Surrogate-model predictions

Crystal  Functional  Remark  Work of separation [J/m²]
tetragonal LuPO$_4$(110)/tetragonal MgTa$_2$O$_6$(100) junction  ML-estimated r²SCAN+rVV10  -  2
P41212 SiO2(101) on P-3m1 SrMg2Bi2(0001)  ML-estimated r²SCAN+rVV10  -  1.97
orthorhombic Ru$_2$Si(001)/orthorhombic TcP$_3$(100) junction  ML-estimated r²SCAN+rVV10  this method failed a lab check: work of separation  2.92
cubic NdMg$_2$(110)/cubic CuI(110) junction  ML-estimated r²SCAN+rVV10  this method failed a lab check: work of separation  1.4